Estimates, from a fitted model

# ML-estimated band gap [electron volts]; ML-estimated shear modulus G [gigapascals]; ML-estimated formation energy [eV per atom]
NaAu3(ClO2)2 is 1.91 19.0 -0.52
C9.95Zn0.05H8 is 3.66 5.0 0.06
Eu0.5Sm0.5VO4 is 3.11 46.2 -3.12
NiBiS0.95O0.05N is 0.67 37.2 -0.14
Ge0.18Sn0.82Se0.9S0.1 is 0.93 16.3 -0.42
Gd3WO6F3 is 4.07 59 -3.54
Ta2Cu3Bi2O11 is 2.11 52 -1.85
PbS0.32Se0.68 is 0.26 27.1 -0.50
Cu2GePbS4 is 1.80 24.8 -0.44
MgS0.82Te0.18 is 3.93 21.5 -1.59
Pt0.9215Co0.0485S2 is 0.93 35.6 -0.37
Li3Cd1.9Mn0.1Cl7 is 4.89 11.8 -1.70
Sn2Bi2Te4.5Se0.5 is 0.29 18.4 -0.29
CdBrI is 3.78 9.0 -0.88
RbSc4Tl2SbS10 is 1.64 24.8 -1.48
KBi3(ClO2)2 is 3.18 20.0 -1.49
Hg3ZnBr4O2 is 2.52 9.0 -0.80
Nd2ITe2O9 is 3.52 41.8 -2.19
RbGd0.95Y0.05S2 is 3.78 26.8 -2.12
tetragonal MgCu2Te2Pb2O2 [I4/mmm, #139] is 0.93 24.5 -0.91
Na0.95Ag0.05Cl is 6.74 13.6 -2.04
BaCsI3 is 5.19 6.8 -1.98
Sb0.3TePb0.7 is 0.15 22.4 -0.29
Li0.7Na0.3P5 is 1.68 18.3 -0.23
RbP0.75H2I2.25O9 is 3.96 14.2 -1.08
RbBaPS4 is 3.94 10.9 -1.44
YO0.75Se0.25F is 4.32 58 -3.99
ZnCr0.5Mo0.5O4 is 2.60 30.0 -1.84
Sn4SeO3 is 0.85 22.9 -1.19
Al0.28In0.04B0.544Ga0.136As is 1.62 64 -0.17
Na0.9Rb0.1AsSe2 is 1.86 10.6 -0.61
Cs3Sb0.94Sn0.06S4 is 2.81 6.0 -1.10